Machine-learning estimates for real and hypothetical materials (not first-principles results):

formula, symmetry, theory, electronic band gap at the r2SCAN level without SOC [eV]
Rb2Zn2Te2S, "C2/m, no. 12", ML-r²SCAN, 2.20
Sr3MgSn2, "Ibam, no. 72", ML-r²SCAN, 0.45